ML-HSE06 predicts that Sc4Se3S3 [P1] has a predicted energy gap of 1.8 eV. ML-GW (G0W0 from HSE06) gives B<sub>2</sub>O<sub>3</sub> [Cc, No. 9] a predicted energy gap of 11.3 eV. ML-HSE06 predicts that FrNa2NbSe4 [I-42m] has a predicted energy gap of 2.6 eV. ML-HSE06 predicts that YMo4RePd12 [P-6] has a predicted energy gap of 0.0 eV. ML-HSE06 gives Hf<sub>2</sub>S [P6<sub>3</sub>/mmc, No. 194] a predicted energy gap of 0.0 eV. ML-HSE06 gives Li<sub>2</sub>Y(HPO<sub>4</sub>)(PO<sub>4</sub>) [P2<sub>1</sub>, No. 4] a predicted energy gap of 7.5 eV. ML-HSE06 predicts that Sr<sub>9</sub>Bi<sub>2</sub>Te<sub>6</sub> [P-1, No. 2] has a predicted energy gap of 1.5 eV. ML-HSE06 gives Cd<sub>3</sub>PtO<sub>2</sub>(BO<sub>3</sub>)<sub>2</sub> [C2/m, No. 12] a predicted energy gap of 3.4 eV. ML-DD-RSH-CAM with spin-orbit coupling predicts that AgSr<sub>2</sub>Nb<sub>3</sub>O<sub>10</sub> [P4/mbm, No. 127] has a predicted energy gap of 3.5 eV. ML-HSEsol predicts that PtY<sub>24</sub>Te<sub>12</sub>S<sub>23</sub> [Pmm2, No. 25] has a predicted energy gap of 1.4 eV. ML-HSE06 predicts that Fr(OF<sub>2</sub>)(PF<sub>6</sub>) [P2<sub>1</sub>/c, No. 14] has a predicted energy gap of 5.9 eV. ML-DD-r2SCANH with spin-orbit coupling gives Al<sub>2</sub>TaO<sub>5</sub> [P1, No. 1] a predicted energy gap of 2.4 eV.